Machine-learning estimates, not calculations

We ran ML-HSE06 on the Al_Hf-Sr_Hf complex in polar orthorhombic HfO2 (remark: shallow levels aren't counted) and found that its depth of the 0/-1 level below the CBM is 5.11 eV.
When oxygen in place of one carbon atom beside germanium replacing a silicon atom in 3C-SiC is calculated with ML-predicted HSE06 (remark: shallow levels aren't counted), the thermodynamic charge transition level (+1/0) from the valence band is 2.15 eV.